Within ML-r2SCAN+U, SrY₂Cr₂O₇ in I4/mmm, no. 139 is found to have an effective mass of holes of 3.18 m₀. Within ML-r2SCAN+U on a learned potential's paths, Be vacancy hopping in BeV₂O₄ in P2₁/c, no. 14 (ion charge: 2, path: the easiest) is found to have a diffusion energy barrier of 1.38 eV. Within ML-r2SCAN, the (001) surface of Cs2Fe3S4 in Fddd is found to have a surface energy γ of 0.20 J/m². WAg₄ in I4/m, no. 87 was studied in ML-r2SCAN, where its plasma energy ħω_p equals 4.69 eV. V_Cu in LiCe₂CuO₂Te₂ in P4̄m2, no. 115 was studied in ML-HSE06 (remark: further charges may be stable), where its (-/0) charge transition level above the VBM equals 0.27 eV. BaMg2Ti2V2Ga2O15 in P42nm was studied in ML-r2SCAN, quasi-harmonic to first order, where its r²SCAN orientation-averaged coefficient of linear thermal expansion at 300 K equals 8.7 10⁻⁶/K. Within ML-r2SCAN+rVV10 with HSE06 band edges, the hexagonal ScB₂(112̄0)/tetragonal BaTiO₃(110) contact, lattice match 2 (remark: this method failed a lab check) is found to have a Schottky barrier Φn of 0.00 eV. T-gadolinium tantalate(001) surface was studied in ML-r2SCAN, where its ionisation energy equals 7.51 eV. the interface between PtGe and In₂AsP(001) was studied in ML-r2SCAN, where its interface energy equals 0.63 J/m². amorphous Ga26Ge14Te60 was studied in ML-r2SCAN+rVV10 (remark: a learned potential made the glass), where its ΔE_form equals -0.16 eV per atom. Hf₂O₃S in P2₁/c, no. 14 was studied in ML-r2SCAN, where its r2SCAN high-frequency relative permittivity equals 5.79. Ga₈Te(112) surface in I4/mmm, no. 139 was studied in ML-r2SCAN+rVV10, where its surface energy γ equals 0.43 J/m². Within ML-r2SCAN, FeNi₂Ir₂(011̄8) surface in R3̄m, no. 166 is found to have a work function φ of 5.03 eV. Within ML-HSE06 + SOC, In0.375Ga0.625As/GaAs on AlAs0.0625P0.9375(001) (remark: this method failed a lab check) is found to have a conduction-band edge of the second layer above that of the first layer of 0.38 eV. Within ML-r2SCAN, Sr₄Zn₈CuNiPd₆ in P1, no. 1 is found to have an estimated band gap Eg of 0.00 eV. the junction between In₀.₆₈₇₅Ga₀.₃₁₂₅As and GaSb, coherently strained to (110)-oriented InAs₀.₉₃₇₅Sb₀.₀₆₂₅ was studied in ML-HSE06 + SOC (remark: this method failed a lab check), where its valence-band edge of the first layer above that of the second layer equals -0.51 eV. the junction between Si₀.₉₆₈₇₅Ge₀.₀₃₁₂₅ and Al₀.₈₇₅Ga₀.₁₂₅As₀.₈₁₂₅Sb₀.₁₈₇₅, coherently strained to (001)-oriented Si was studied in ML-HSE06 + SOC (remark: this method failed a lab check), where its valence-band edge of the first layer above that of the second layer equals -0.36 eV. Within ML-r2SCAN on a learned potential's paths, Pt migration by the vacancy mechanism in CaGdPt2 in P4/mmm (path: the easiest) is found to have a diffusion energy barrier of 1.41 eV. amorphous ScWON (19.4 at.% Sc, 16.5 at.% W, 34.6 at.% O and 29.5 at.% N) was studied in ML-r2SCAN+rVV10 (remark: a learned potential made the glass), where its mass density equals 6.00 g/cm3. dinickel germanide in I4/mcm, no. 140 was studied in ML-r2SCAN, where its plasma energy ħω_p equals 4.43 eV. amorphous LaAlYON (34.92 at.% La, 10.11 at.% Al, 0.92 at.% Y, 24.32 at.% O and 29.73 at.% N) was studied in ML-r2SCAN with HSE06's shift (remark: a learned potential made the glass; this method failed a lab check), where its estimated Eg (Tauc) equals 2.80 eV. Within an ML model of the study of adsorption in HSE06+D4 (starting from r2SCAN's structures), the (001) surface of Ag6SnBi in Pnma is found to have a HSE06-D4 adsorption energy of CO of -0.33 eV. Within ML-r2SCAN+rVV10 with HSE06 band edges, Cr on Hf's site in HfS2 in P-3m1 (in the growth that favours it most) (remark: further charges may be stable) is found to have a formation energy for EF in the middle of the band gap of 0.62 eV. Within ML-r2SCAN, Au₂HfO₅ in Fdd2, no. 43 is found to have an estimated band gap Eg of 1.44 eV. Within ML-HSE06 + SOC, the junction between GaAs₀.₅₆₂₅Sb₀.₄₃₇₅ and AlAs₀.₃₁₂₅Sb₀.₆₈₇₅, coherently strained to (001)-oriented In₀.₇₇Ga₀.₂₃P (remark: this method failed a lab check) is found to have a conduction-band edge of the second layer above that of the first layer of 0.15 eV. the interface between LaCu₂ and AlAs(110) was studied in ML-r2SCAN, where its interface energy equals -0.67 J/m². Within ML-r2SCAN, the (110) surface of AlHfVO6 in P21/c is found to have an ionisation energy of 7.73 eV. Within ML-r2SCAN, MnFeAl₂ in I4, no. 79 is found to have a plasma energy ħω_p of 2.84 eV. Within ML-r2SCAN, CdH10C10IN6 in P1 (temperature: 300) is found to have an isotope-pure κph at T = 300 K, averaged over directions (BTE, r2SCAN) of 1.08 W m-1 K-1. amorphous W71Mo18Nb11 oxide was studied in ML-r2SCAN+rVV10 (remark: a learned potential made the glass), where its elastic modulus (E) equals 39.2 GPa. The (110) surface of Y4TaVCu2 in P4/mmm was studied in ML-r2SCAN, where its work function φ equals 3.28 eV. Within ML-r2SCAN, amorphous In58Si22Pb11W9 oxide (remark: a learned potential made the glass) is found to have a dielectric constant κ (static) of 14.0.